# Predictions of a model fitted to DFT for materials that may not exist (not simulated directly)

[ML-r²SCAN+rVV10 shifted to the HSE06 gap] SiAs (space group Fd-3m): photon energy at which the direct absorption coefficient reaches 10 μm⁻¹ = 3.03 eV
[ML-r²SCAN+rVV10 shifted to the HSE06 gap] K11Lu3SnSbCl19 (space group P1): photon energy at which the direct absorption coefficient reaches 10 μm⁻¹ = 3.38 eV
[ML-r²SCAN+rVV10 shifted to the HSE06 gap] SiGeSe3O (space group No. 10): photon energy at which the direct absorption coefficient reaches 10 μm⁻¹ = 3.45 eV
[ML-r²SCAN shifted to the HSE06 gap] Fe2ZnSe4 (space group No. 8): photon energy at which the direct absorption coefficient reaches 10 μm⁻¹ = 1.64 eV
[ML-r²SCAN shifted to the HSE06 gap] RbO3 (space group No. 14): photon energy at which the direct absorption coefficient reaches 10 μm⁻¹ = 3.65 eV
[ML-r²SCAN+rVV10 shifted to the HSE06 gap] Na9Sm2AuBr18 (space group P-1): photon energy at which the direct absorption coefficient reaches 10 μm⁻¹ = 2.18 eV
[ML-r²SCAN+U shifted to the HSE06 gap] Mg2Ge3O8 (space group No. 2): photon energy at which the direct absorption coefficient reaches 10 μm⁻¹ = 6.26 eV
[ML-r²SCAN+U shifted to the HSE06 gap] Pb2SiSnO6 (space group No. 139): photon energy at which the direct absorption coefficient reaches 10 μm⁻¹ = 4.24 eV